# Estimates from a network trained on simulations (not simulated directly)

According to ML-r2SCAN+rVV10, AgMg(110) bonded to ilmenite-type ZnTiO3(0001) (remark: this method failed a lab check) has an ideal work of separation (W_sep) of 1.6 J/m2. At the ML-r2SCAN+rVV10 level, Ag(111) bonded to Sc-terminated aluminium diboride-type ScB2(0001) (remark: this method failed a lab check) shows an ideal work of separation (W_sep) of 2.8 J/m2. At the ML-r2SCAN+rVV10 level, Co(0001) on Zr-ended ZrB2(0001) (aluminium diboride structure) (remark: this method failed a lab check) shows an ideal work of separation (W_sep) of 4.7 J/m2. At the ML-r2SCAN+rVV10 level, Au(001) on YOF(0001) (rhombohedral oxyfluoride structure) (remark: this method failed a lab check) shows an ideal work of separation (W_sep) of 0.5 J/m2. At the ML-r2SCAN+rVV10 level, Cu(001) bonded to SiO2(100) (rutile type) (remark: this method failed a lab check) shows an ideal work of separation (W_sep) of 0.4 J/m2. According to ML-r2SCAN+rVV10, Ti(0001) bonded to FeB-type TiSi(110) (remark: this method failed a lab check) has an ideal work of separation (W_sep) of 3.8 J/m2. According to ML-r2SCAN+rVV10, Al(111) bonded to Sr-terminated orthorhombic perovskite-type SrHfO3(010) (remark: this method failed a lab check) has an ideal work of separation (W_sep) of 1.0 J/m2. According to ML-r2SCAN+rVV10, Cu(111) bonded to scheelite-type CaMoO4(112) (remark: this method failed a lab check) has an ideal work of separation (W_sep) of 0.7 J/m2. At the ML-r2SCAN+rVV10 level, Re(0001) bonded to A-type sesquioxide-type La2O3(0001) (remark: this method failed a lab check) shows an ideal work of separation (W_sep) of 1.3 J/m2. According to ML-r2SCAN+rVV10, K(110) bonded to scheelite-type CaMoO4(112) (remark: this method failed a lab check) has an ideal work of separation (W_sep) of 0.7 J/m2. At the ML-r2SCAN+rVV10 level, Cu(001) bonded to Sr-terminated orthorhombic perovskite-type SrZrO3(101) (remark: this method failed a lab check) shows an ideal work of separation (W_sep) of 1.1 J/m2. According to ML-r2SCAN+rVV10, Pb(001) on IrO2(110) (rutile structure) (remark: this method failed a lab check) has an ideal work of separation (W_sep) of 2.0 J/m2. According to ML-r2SCAN+rVV10, Os(0001) bonded to wurtzite-type AlN(10−10) (remark: this method failed a lab check) has an ideal work of separation (W_sep) of 2.7 J/m2. According to ML-r2SCAN+rVV10, Pd(111) bonded to MnP-type NiGe(011) (remark: this method failed a lab check) has an ideal work of separation (W_sep) of 3.2 J/m2. According to ML-r2SCAN+rVV10, Ti(0001) bonded to TiO2(101) (rutile type) (remark: this method failed a lab check) has an ideal work of separation (W_sep) of 3.7 J/m2. According to ML-r2SCAN+rVV10, W(110) bonded to zircon-type ZrSiO4(100) (remark: this method failed a lab check) has an ideal work of separation (W_sep) of 1.4 J/m2. At the ML-r2SCAN+rVV10 level, W(110) bonded to TaN-terminated ε-Fe2N-type Ta2N(−12−11) (remark: this method failed a lab check) shows an ideal work of separation (W_sep) of 4.9 J/m2. At the ML-r2SCAN+rVV10 level, La(111) bonded to TaN-terminated ε-Fe2N-type Ta2N(−12−11) (remark: this method failed a lab check) shows an ideal work of separation (W_sep) of 2.8 J/m2. According to ML-r2SCAN+rVV10, CuPd(110) bonded to lithium metasilicate-type Li2SiO3(100) (remark: this method failed a lab check) has an ideal work of separation (W_sep) of 0.6 J/m2. According to ML-r2SCAN+rVV10, Nb(110) on LaB6(111) (calcium hexaboride structure) (remark: this method failed a lab check) has an ideal work of separation (W_sep) of 3.2 J/m2. According to ML-r2SCAN+rVV10, Ir(111) on B-ended Ta2B(001) (CuAl2 structure) (remark: this method failed a lab check) has an ideal work of separation (W_sep) of 5.4 J/m2. According to ML-r2SCAN+rVV10, Cd(0001) bonded to MnP-type NiGe(011) (remark: this method failed a lab check) has an ideal work of separation (W_sep) of 1.4 J/m2. According to ML-r2SCAN+rVV10, Al(111) bonded to Co-terminated FeSi-type CoSi(111) (remark: this method failed a lab check) has an ideal work of separation (W_sep) of 2.8 J/m2. At the ML-r2SCAN+rVV10 level, Pb(111) bonded to fluorite-type ThO2(110) (remark: this method failed a lab check) shows an ideal work of separation (W_sep) of 0.6 J/m2.